The numbers that follow are not calculations or measurements: all are machine-learned estimates of what the specified method would give. Some random noise has been added.

Based on ML-estimated r2SCAN+rVV10, the work of separation (relaxed, with the impurity staying on whichever surface gives the lower energy) for the Ni(111)/β-gallia-structured Al2O3(100) interface after the addition of a sheet density of 1.0e15 Cl atoms per cm² (remark: this method failed a lab check: a work of adhesion's change between two substrates) is estimated at 0.4 J/m².
With ML-estimated HSE06, the binding energy (positive if they attract) (between neutral defects) for a Re dopant on a N site next to the O self-interstitial (Re_N–O_i) in sinoite (disilicon dinitride oxide) is 2.31 eV.
According to ML-estimated HSE06, the binding energy of the complex (neutral defects, energy cost of separating the pair) for a defect pair of Na substituting for Ge and Sn substituting for Ge in zinc-blende SiGe (alloy with ordered site occupancy) equals 0.7 eV.
We consider a vacancy left by a missing Te atom and the Cr adatom side by side in 1L-MoTe2, for which the ML-estimated HSE06 pairing energy (isolated neutral defects minus neutral pair, positive if bound) is 0.84 eV.
Turning to Co at an interstitial site at the interface of CaSi (CrB type) on Si(110) (remark: an idealized interface), the ML-estimated r2SCAN segregation energy (best interface site versus semiconductor bulk, negative values favour pile-up) amounts to -1.8 eV.
This section concerns Cu_{Si}-Au_{Si} in diamond cubic Si (Fd3̄m, no. 227), whose E_bind (neutral defects, isolated defects minus complex) in ML-estimated HSE06 is 0.6 eV.
Method: ML-estimated HSE06; property: Eb for neutral defects (positive if bound); structure: a Sb–Ag defect pair (Sb_S–Ag_W) in tungstenite (tungsten disulphide) (P6₃/mmc); value: 0.6 eV.
Going by ML-estimated HSE06, the binding energy (> 0 is attractive) for neutral defects for a defect pair of substitutional nitrogen on the oxygen site and an oxygen self-interstitial in wurtzite beryllium oxide should be about 2.95 eV.
The ML-estimated r2SCAN prediction for the segregation energy per atom (most stable interface position minus a position inside the semiconductor) of P substituting for Si at the plane of contact between MoN and Si(100) (remark: an idealized interface) is about -1.41 eV.
Question: For the Sb–O complex (Sb_Si–O_i) in alpha-quartz SiO2 (P3221), what is the binding energy E_b (positive means attraction) for neutral pair from neutral constituents in ML-estimated HSE06? Answer: 4.71 eV.
Question: For a complex of Sc at an interstitial site and B at an interstitial site in diamond cubic Si, what is the binding energy (positive if they attract) (between neutral defects) in ML-estimated HSE06? Answer: 2.2 eV.
